Estimates, from a fitted model

The room-temperature ML-estimated melting point for MgNb is approximately 1549 K.

The ML-estimated Debye temperature of NdMn6C6 is of order 540 kelvin.

Chapter 3 focuses on Ba1.5Sr0.5NiWO6, with an ML-estimated bandgap of 3.40 eV.

The room-temperature ML-estimated energy gap of CuIn0.65Al0.35Se2 is 0.88 eV.